The numbers that follow are not calculations or measurements: all are machine-learned estimates of what the specified method would give. Some random noise has been added.

Note on Na(110) on TiSi$_2$(001) (C54 type) with oxygen at an areal density of 7.1 nm^-2 trapped beneath the film (remark: this method has passed no lab check, and failed one on pairs that react): separation energy per unit area (after relaxation, impurity kept on the side that minimizes the energy) with ML-predicted r²SCAN+rVV10 is about 1.4 J m-2.
ML-predicted DFT-HSE06 puts the binding energy of the complex for neutral pair from neutral constituents (positive if bound) for Ge on Zr's site next to Te on O's site in HfZrO4 (Pc, an ordered alloy) at about 2.8 eV.
Based on ML-predicted DFT-r2SCAN, the segregation energy (final minus initial energy as the dopant leaves the semiconductor interior for the best interface site) for beryllium substituting for Ge at the RhSi/Ge(110) interface (remark: an idealized interface) is estimated at -1.5 eV.
Turning to the gallium-on-Ge substitution in the interfacial region of YRh$_5$ (relaxed from COD 1523668)/Ge(111) (remark: an idealized interface), the ML-predicted DFT-r2SCAN segregation energy (dopant energy at the best interface site minus that inside the semiconductor) amounts to -0.25 eV.
In ML-predicted DFT-HSE06, the interstitial-to-cluster binding energy associated with the Ag_i defect bound to a monovacancy with two Te substituted in its first shell in diamond cubic Si (Fd-3m) (remark: all defects neutral) is 2.9 eV.
Density functional theory with ML-predicted DFT-r2SCAN puts the relaxed film-substrate work of separation for the Ag(001)/Ta-terminated 211 MAX-structured Ta$_2$AlC(0001) junction incorporating 10.2 atoms/nm² of chlorine (remark: not checked against measurements) at about 0.1 J m-2.
Density functional theory with ML-predicted DFT-r2SCAN puts the solute segregation energy (energy with the dopant at its preferred interface site less that with it in the semiconductor) for sulfur at a site normally held by Ge at the interface that Ge(111) forms with Ag (remark: an idealized interface) at -2.3 eV.
For carbon on the Ge sublattice at the interface between HfSi$_2$ and Ge(110) (remark: an idealized interface), the ML-predicted DFT-r2SCAN segregation energy (dopant energy at the best interface site minus that inside the semiconductor) is -1.1 eV.
The binding energy of the complex (neutral pair from neutral constituents, positive if bound) obtained with ML-predicted DFT-HSE06 for substitutional P on the As site paired with Ni at an interstitial site in cubic BAs (F-43m) is 0.7 eV.
Our ML-predicted DFT-HSE06 estimate of the binding energy of the complex for neutral pair from neutral constituents (positive if bound) for a nearest-neighbor H_i–Hf_i pair in alpha-quartz silicon(IV) oxide is about 2.4 eV.
Note on the Cu(111)/BaO-terminated cubic perovskite-structured BaZrO$_3$(001) boundary decorated with oxygen at 0.10 monolayer coverage (remark: this method failed a lab check: a work of adhesion's change between two substrates): film-substrate work of separation (including relaxation, with the impurity remaining on the surface where it is more stable) with ML-predicted r²SCAN+rVV10 is 0.7 J m-2.
System: carbon at a site normally held by Si where Zr$_5$Ge$_3$ meets Si(111) (remark: an idealized interface); functional: ML-predicted DFT-r2SCAN; energy of segregation (dopant at the optimal interface site minus dopant in the semiconductor): -1.27 eV.
The entry for the 1NN complex of an adsorbed manganese atom with hydrogen on the S sublattice in monolayer WS$_2$ (remark: all defects neutral) records the ML-predicted DFT-HSE06 binding energy as about 3.1 eV.
In ML-predicted DFT-HSE06, the E_b for neutral pair from neutral constituents (> 0 is attractive) associated with F on Si's site next to Ga on Si's site in zinc-blende SiGe (F-43m, an ordered alloy) is 1.1 eV.
Checked the ML-predicted DFT-HSE06 interstitial trapping energy (energy before capture minus energy after, neutral charge states throughout) for the complex formed when the scandium interstitial joins a vacant site bordered by two Ge in substitutional positions in Si and got about 3.1 eV.
For La(111) in contact with CrB-structured VB(101) across an interface containing boron at 1.62 monolayer coverage (remark: not checked against measurements), the relaxed separation energy per unit area expected from ML-predicted DFT-r2SCAN is about 3.4 J m-2.
